Estimated by a model fitted to DFT

V2O5(001) [P21/m] on ZrO2(111) [Fm-3m] was studied in estimated r2SCAN+rVV10, where its interfacial work of separation equals 0.51 J m-2.